Neural-network predictions for materials that may not exist (not calculations)

AlAgCu2Se4 (space group I-42m) | ML-r2SCAN meta-GGA | shear-wave speed cs: 1.43 km/s
As3PBr4F12 (space group P-1) | ML-r2SCAN+U+rVV10 | shear-wave speed cs: 1.25 km/s
ordered Y2Al0.5In2.5 (space group R3m) | ML-r2SCAN meta-GGA | shear-wave speed cs: 2.22 km/s
Cu5AgMg4 (space group P4/mmm) | ML-r2SCAN meta-GGA | shear-wave speed cs: 2.48 km/s
TiAlMgS4 (space group Imma) | ML-r2SCAN meta-GGA | shear-wave speed cs: 3.25 km/s
Pd4Ga3Ca (space group P4/mmm) | ML-r2SCAN meta-GGA | shear-wave speed cs: 1.88 km/s
MgLaOGe2 (space group I-4m2) | ML-r2SCAN meta-GGA | shear-wave speed cs: 2.63 km/s
LaBe3Si2 (space group P6/mmm) | ML-r2SCAN meta-GGA | shear-wave speed cs: 4.51 km/s
Mg6RhC2N7 (space group P21212) | ML-r2SCAN meta-GGA | shear-wave speed cs: 3.82 km/s
AuRuZr2 (space group P4/mmm) | ML-r2SCAN meta-GGA | shear-wave speed cs: 1.97 km/s
AuPd3Ga3Zn2Al9 (space group R-3m) | ML-r2SCAN meta-GGA | shear-wave speed cs: 2.52 km/s
Au2Sr2Ba (space group Cmc21) | ML-r2SCAN meta-GGA | shear-wave speed cs: 1.24 km/s